Rough figures, taken from calculations and perturbed at random

{"compound": "wurtzite GaN", "space_group": "P63mc", "system": "O_N substitutional defect in the first coordination shell of the Ga vacancy", "method": "approximate HSE06", "binding energy (positive if they attract) (Fermi level at mid-gap) [eV]": 2}
{"compound": "monoclinic HfO2", "system": "Sc on Hf's site next to Y on Hf's site", "method": "approximate HSE06", "binding energy (positive if they attract) (Fermi level at mid-gap) [eV]": 0.04}
{"compound": "4H-SiC", "space_group": "P63mc", "system": "Ge-on-Si substitution next to the F-on-C substitution", "method": "approximate HSE06", "fixed-charge binding energy for F_C(+1) + Ge_Si(0) → F_C–Ge_Si(+1) [eV]": 0.38}
{"compound": "bulk hexagonal BN", "system": "complex of C at a N site and a C_N substitution", "method": "approximate HSE06", "energy lowering upon pairing, C_N(0) + C_N(0) → C_N–C_N(0) [eV]": -0.38}
{"compound": "monoclinic ZrO2", "system": "C on O's site next to Si on Zr's site", "method": "approximate HSE06", "remark": "the host may rearrange around C_O(+4)", "binding energy of the complex formed via C_O(+4) + Si_Zr(0) → C_O–Si_Zr(+4) [eV]": 3.61}
{"compound": "wurtzite AlN", "space_group": "P63mc", "system": "Sc_Al-V_Al pair", "method": "approximate HSE06", "remark": "Sc_Al–v_Al can rearrange into a lower defect; v_Al can rearrange into a lower defect", "equilibrium binding energy at the valence band's top [eV]": 0.17}
{"compound": "crystalline InGaZnO4, with Ga and Zn ordered in rows", "system": "complex of a Si_Ga substitution and a zinc atom occupying a gallium site", "method": "approximate HSE06", "binding energy for all-neutral constituents [eV]": 3.04}
{"compound": "diamond-cubic Ge", "space_group": "Fd-3m", "system": "B on Ge's site next to N on Ge's site", "method": "approximate HSE06", "binding energy with the Fermi level at the conduction band's bottom [eV]": -0.11}
{"compound": "α-Al2O3", "system": "Ca_Al-Zn_Al complex", "method": "approximate HSE06", "complex binding energy, Ca_Al(-1) + Zn_Al(-1) → Ca_Al–Zn_Al(-2) [eV]": -0.29}
{"compound": "Hf0.5Zr0.5O2 in hafnia's polar orthorhombic form, with Hf and Zr in alternate (001) planes", "system": "La_Hf-Ti_Hf complex", "method": "approximate HSE06", "binding energy (attraction positive) for La_Hf(0) + Ti_Hf(0) → La_Hf–Ti_Hf(0) [eV]": 0.37}
{"compound": "diamond cubic Si", "space_group": "Fd-3m", "system": "Al at a site normally held by Si immediately neighbouring Zn occupying one Si site", "method": "approximate HSE06", "binding energy (positive if they attract) (Al_Si(-1) + Zn_Si(+1) → Al_Si–Zn_Si(0)) [eV]": 1.13}
{"compound": "beta-Ga2O3", "space_group": "C2/m", "system": "F on O's site next to Zn on Ga's site", "method": "approximate HSE06", "neutral-state association energy [eV]": 3.55}
{"compound": "β-Si3N4", "system": "first-neighbour pair formed by the O interstitial and a vacant Si site", "method": "approximate HSE06", "remark": "the host may rearrange around v_Si–O_i(-6); v_Si–O_i(-6) may not be converged; v_Si–O_i can rearrange into a lower defect; v_Si(-4) may not be converged; v_Si can rearrange into a lower defect; the host may rearrange around O_i(-2)", "energy gain upon v_Si(-4) + O_i(-2) → v_Si–O_i(-6) [eV]": -1.81}